Rough figures, taken from calculations and perturbed at random

Q: What does approximate DFT-r2SCAN give for P migration by the vacancy mechanism in AlAs in F-43m (zinc-blende, on As's site, paired with a vacancy of As, charge -1)?
A: The migration energy (E_m) for three-dimensional transport is 2.99 eV.